Machine-learning estimates, not calculations

4H-SiC [P63mc], nearest-neighbor pair of a Zn_C substitution and Al replacing a Si atom; estimated HSE06 (remark: shallow levels aren't counted); transition level below conduction band (+1/0) 2.44 eV
silicon, Be at a Si site next to Pd substituting for Si; ML-HSE06 (remark: shallow levels aren't counted); energy of the 0/-1 transition below the conduction band bottom 0.37 eV
monoclinic HfO2, complex of Si replacing an O atom and a Li interstitial; ML-HSE06 (remark: shallow levels aren't counted); transition level below conduction band (+1/0) 2.55 eV
zinc-blende GaAs, nearest-neighbour pair of a single Mn interstitial and the V_Ga defect; ML-predicted HSE06 (remark: shallow levels aren't counted); E_C − ε(-1/-2) 0.28 eV
rutile TiO2, F-on-O substitution adjacent to interstitial Li; ML-predicted HSE06 (remark: shallow levels aren't counted); E_C − ε(+2/+1) 0.24 eV
CuAu-I ordered InGaAs2 [P-4m2], Te on As's site next to interstitial N, an ordered alloy; ML-predicted HSE06 (remark: shallow levels aren't counted); distance of the +1/0 level below the conduction band 0.6 eV
beta-Si3N4 [P63/m], 1NN complex of the N monovacancy with the Se_N substitutional defect; surrogate HSE06 (remark: shallow levels aren't counted); -1/-2 thermodynamic level below the CBM 1.19 eV
zinc-blende CdTe [F-43m], Sc on Cd's site next to interstitial H; estimated HSE06 (remark: shallow levels aren't counted); +2/0 transition level relative to the CBM (downward) 0.61 eV
crystalline InGaZnO4, with Ga and Zn ordered in rows, P_Ga-Te_O complex; estimated HSE06 (remark: shallow levels aren't counted); +4/+2 level below the conduction band minimum 2.49 eV
GaSb-I, C_i defect next to a vacancy on the Sb sublattice; ML-estimated HSE06 (remark: shallow levels aren't counted); depth of the +1/-1 level below the CBM 0.36 eV
bulk 2H-MoS2, Si on Mo's site next to Ta on Mo's site; ML-HSE06 (remark: shallow levels aren't counted); distance of the -2/-3 level below the conduction band 0.18 eV
MgO [Fm-3m], Al_Mg-Cr_i pair; ML-estimated HSE06 (remark: shallow levels aren't counted); ε(+1/0) measured down from the conduction band edge 0.26 eV
Hf0.5Zr0.5O2 in hafnia's polar orthorhombic form, with Hf and Zr in alternate (001) planes, O_Hf-Na_i pair; surrogate HSE06 (remark: shallow levels aren't counted); transition level below conduction band (-4/-5) 0.19 eV
cubic In2O3, Be_In-Ti_In complex; estimated HSE06 (remark: shallow levels aren't counted); transition level below conduction band (+1/0) 1.74 eV
wurtzite ZnO [P63mc], complex of In substituting for Zn and a Mo_Zn substitution; ML-predicted HSE06 (remark: shallow levels aren't counted); transition level below conduction band (+2/+1) 0.23 eV
cuprite (Cu2O), Cl_O-Ge_Cu pair; surrogate HSE06 (remark: shallow levels aren't counted); ε(+2/0) measured down from the conduction band edge 1.63 eV
zircon, ZrSiO4, V_Si vacancy beside a strontium atom occupying a silicon site; ML-predicted HSE06 (remark: shallow levels aren't counted); -3/-4 level below the conduction band minimum 2.8 eV
zinc-blende BAs, O in place of one As atom paired with substitutional Sn on the B sublattice; surrogate HSE06 (remark: shallow levels aren't counted); distance of the +1/0 level below the conduction band 1.35 eV
cubic diamond (C), nearest-neighbour configuration of the N_i defect and O at a site normally held by C; ML-HSE06 (remark: shallow levels aren't counted); +1/0 thermodynamic level below the CBM 3.5 eV
zinc-blende InP, single N interstitial and the P monovacancy side by side; surrogate HSE06 (remark: shallow levels aren't counted); energy of the +2/+1 transition below the conduction band bottom 0.95 eV
θ-Al2O3, Lu on Al's site next to Y on Al's site; ML-HSE06 (remark: shallow levels aren't counted); +1/0 level below the conduction band minimum 6.18 eV
2H-WS2 [P63/mmc], interstitial H immediately neighbouring Se at a site normally held by S; surrogate HSE06 (remark: shallow levels aren't counted); transition level below conduction band (+1/-1) 0.38 eV
low quartz (SiO2), Li at a site normally held by Si immediately neighbouring an interstitial N atom; ML-estimated HSE06 (remark: shallow levels aren't counted); -3/-4 thermodynamic level below the CBM 1.38 eV
α-quartz GeO2 [P3121], Cu_Ge-V_Ge complex; surrogate HSE06 (remark: shallow levels aren't counted); transition level below conduction band (+1/0) 4.46 eV
bixbyite Y2O3, Ge substituting for Y and Mg substituting for Y side by side; surrogate HSE06 (remark: shallow levels aren't counted); charge transition level (+1/0) below the conduction band minimum 4.69 eV
fluorite CaF2, vacant Ca site next to a Li atom at an interstitial site; ML-predicted HSE06 (remark: shallow levels aren't counted); transition level below conduction band (+1/0) 8.26 eV